Surrogate-model predictions

Formula; Symmetry; Case; Method; Remark; (0/-) CTL above the VBM [eV]
monoclinic hafnium oxide; P2_1/c, No. 14; K(i)–Si(Hf) pair; estimated DFT-HSE06; shallow levels aren't counted; 4.69